Estimates from a network trained on simulations for possibly hypothetical materials (not simulated directly):

At the ML-DFT-r2SCAN level, Fe68Nb16Si8B8 metallic glass (remark: a learned potential made the glass) shows an energy of formation of 0.02 eV per atom.
According to ML-r2SCAN+rVV10, bilayer LiNbCl6 (remark: this method failed a lab check) has an ideal work of separation of 0.215 J/m^2.
At the ML-DFT-r2SCAN level, SrHgHf2O6 [Cmcm] (remark: without LO-TO splitting) shows a highest optical phonon frequency at Γ of 774 1/cm.
At the ML-r2SCAN+rVV10 level, Ga3P2O2F11 [P-1] shows a rigidity modulus of 11.4 GPa.
At the ML-DFT-r2SCAN level, amorphous 38SiO2·32BaO·15TeO2·15PbO (remark: a learned potential made the glass) shows an ε(0) of 11.7.
At the ML-HSE06 + spin-orbit coupling level, InAlP (In content 62.5%)/InGaP (In content 81.25%), pseudomorphic on GaAs(001) (remark: this method failed a lab check) shows a VBO (In0.625Al0.375P relative to In0.8125Ga0.1875P) of -0.25 eV.
According to ML-DFT-HSE06, Sn(OH)Br [C2/m] has an estimated bandgap of 2.83 eV.
At the ML-DFT-r2SCAN level, the (0001) surface of Zr3GeN2 [P63/mmc] shows a WF of 4.71 eV.
According to ML-DFT-r2SCAN, a neutral vacant Ho site in HoZr6TiSi2 [I4/mmm] (Ho-rich conditions) has a defect formation energy of 2.48 eV.
According to ML-DFT-r2SCAN, Ba2SrMg [P4mm] has an E_form of -0.01 eV per atom.
At the ML-r2SCANh level, a neutral C vacancy in CoTaC4 [P-1] (C-rich) shows a defect formation energy of 0.54 eV.
According to ML-DFT-r2SCAN, HfAlZn8InAg2 [I4/mmm] has an estimated bandgap of 0.00 eV.
According to ML-DFT-r2SCAN, an isolated Sr solute atom in bct indium metal has an enthalpy of solution from the pure element of -1.43 eV.
According to ML-DFT-HSE06, ScInHfS5 [I41/amd] has an estimated bandgap of 1.85 eV.
At the ML-DFT-r2SCAN level, MgScAsO [P6_3mc] shows a high-frequency relative permittivity of 8.2.
According to ML-DFT-r2SCAN, Ca2LaMg5Sc2Rh3 [Amm2] has an estimated bandgap of 0.00 eV.